Machine-learning estimates, not calculations

monoclinic HfO2, Te substituting for O immediately neighbouring the Mo-on-Hf substitution
functional: ML-HSE06
charge-neutral pair binding energy: 0.84 eV

4H-SiC, Be on C's site next to Mg on Si's site
functional: ML-predicted HSE06
remark: shallow levels aren't counted
-1/-2 thermodynamic level (from VBM): 1.74 eV